Estimated by a model fitted to DFT

When Mg substituting for Hf complexed with Cu substituting for Hf in monoclinic hafnium dioxide (P2_1/c) is calculated with surrogate hybrid DFT (HSE06), the association energy (Cu_Hf^-1 + Mg_Hf^-1 → (Cu_Hf-Mg_Hf)^-2, positive = bound) is 1.02 eV.

When W substituting for In complexed with Cu substituting for Ga in CuAu-type In0.5Ga0.5As (modeled as an ordered alloy) is calculated with ML-hybrid DFT (HSE06) (remark: shallow levels aren't counted), the (+1/0) CTL above the VBM is 0.43 eV.

We ran ML-predicted hybrid DFT (HSE06) on Zn on Ga's site next to interstitial Co in wurtzite GaN (P63mc) and found that its association energy (neutral defects, positive = bound) is 3.66 eV.

When the H interstitial complexed with W substituting for Ga in gallium(III) arsenide is calculated with ML-predicted hybrid DFT (HSE06), the association energy (W_Ga^+1 + H_i^-1 → (W_Ga-H_i)^0, positive = bound) is 1.16 eV.

When V_C-mediated K_C diffusion in rock salt tantalum monocarbide is calculated with ML-predicted DFT (r2SCAN), the migration barrier is 3.78 eV.

When Hf on Al's site next to interstitial Co in θ-Al2O3 (C2/m) is calculated with ML-hybrid DFT (HSE06) (remark: shallow levels aren't counted), the (-1/-2) CTL below the CBM is 0.05 eV.

We ran estimated hybrid DFT (HSE06) on interstitial F next to interstitial Na in alpha-quartz SiO2 (P3221) and found that its association energy (F_i^-1 + Na_i^-1 → (F_i-Na_i)^-2, positive = bound) is -0.08 eV.

When Cl substituting for C complexed with Cl substituting for C in 4H-silicon carbide is calculated with estimated hybrid DFT (HSE06), the association energy (neutral defects, positive = bound) is 1.17 eV.

When the F interstitial complexed with Te substituting for O in magnesia is calculated with ML-predicted hybrid DFT (HSE06) (remark: shallow levels aren't counted), the (+1/0) CTL above the VBM is 2.24 eV.

We ran ML-estimated hybrid DFT (HSE06) on Ge interstitial migration in cadmium telluride (doubly negative) and found that its migration barrier is 0.89 eV.

We ran ML-DFT (r2SCAN) on V_Ti-mediated Ca_Ti diffusion in rock salt titanium monocarbide and found that its migration barrier is 4.72 eV.

When the O interstitial complexed with Zn substituting for In in indium(III) phosphide is calculated with ML-predicted hybrid DFT (HSE06), the association energy (neutral defects, positive = bound) is 0.12 eV.